| compound | symmetry | system | functional | remark | result |
|---|---|---|---|---|---|
| Fm3̄m SrF₂ (110) grown on Pnma MoO₃ (100) | - | - | ML-r²SCAN+rVV10 with HSE06 band edges | - | valence offset (film less substrate) 0.86 eV |
| Os (0001)/B₂O₃ (011̄1) | - | - | ML-r²SCAN+rVV10 | this method failed a lab check | work of separation 0.54 J/m² |
| Hf₂Ti₃As₄ (hafnium titanium arsenide) | P4̄, no. 81 | - | ML-DFT-r2SCAN | - | energy of formation -1.00 eV per atom |
| F₂NaO₂Ta | P2₁/m, no. 11 | - | ML-DFT-r2SCAN | without LO-TO splitting | top optical phonon 915 cm⁻¹ |
| intermetallic NiRh₂Pt₃ | Cmmm, no. 65 | - | ML-r²SCAN+rVV10 | - | bulk modulus 263 GPa |
| intermetallic CaY₅Ni₆ | Cmmm, no. 65 | - | ML-DFT-r2SCAN | - | shear modulus 35.0 GPa |
| a-P₀.₆₆Te₀.₂₂Ga₀.₁₂ | - | - | ML-r²SCAN+rVV10 | a learned potential made the glass | formation energy -0.03 eV/atom |
| AuSe (2L) | - | - | ML-r²SCAN+rVV10 | this method failed a lab check | work of separation 0.400 J/m² |
| PbNb4O6 | P4/mmm | O migration by the vacancy mechanism, path: the easiest | ML-r²SCAN on a learned potential's paths | - | migration barrier 1.59 eV |
| B₈P₈Si₁₅Ta | C2, no. 5 | absolute temperature 300 K | ML-r²SCAN+rVV10 | - | isotopically pure lattice thermal conductivity 47 W/(m K) |
| Ba₆GeSi₂ | Immm, no. 71 | - | ML-DFT-r2SCAN | - | plasma frequency 1.09 eV |
| LaRhGe₂ (lanthanum rhodium germanide) | Cmcm, no. 63 | - | ML-DFT-r2SCAN | - | mean linear thermal expansion at 300 K 10.3 ppm/K |